Estimates, from a fitted model

Columns: ML-estimated Debye temperature [kelvin]; ML-estimated incompressibility [GPa]
LaZn0.36Cd0.24Sb2 | 233, 63
chromium copper telluride (CrCuTe<sub>2</sub>) [R3m, No. 160] | 171, 53
Gd-Pd-Pt compound GdPdPt | 230, 142
Yb-V-Sn compound YbVSn | 228, 70
lanthanum cerium cobalt phosphide (La<sub>0.6</sub>Ce<sub>0.4</sub>Co<sub>2</sub>P<sub>2</sub>) | 443, 130
Ca5In4Bi5 | 160, 36.7
Ca3K4Ge4 | 238, 24.8
Ti0.8Mn0.2B1.97 | 1064, 239
Nd-Ni-In compound Nd<sub>5</sub>Ni<sub>6</sub>In<sub>11</sub> | 247, 81
Mn<sub>0.1064</sub>Fe<sub>2.5536</sub>B<sub>2</sub>Pd<sub>5</sub> | 314, 192
Lu2Ni [Pnma] | 190, 70
barium indium antimonide (Ba<sub>5</sub>In<sub>4</sub>Sb<sub>5</sub>) | 168, 33.6
La-Pd-Ga compound La<sub>4</sub>PdGa | 165, 43.0
Mn₂ErNi₂B₂Pt | 368, 168
strontium lead sulfide (SrPbS<sub>3</sub>) [Pnma, No. 62] | 226, 46.1
Ir<sub>2</sub>GeB<sub>2</sub> | 293, 241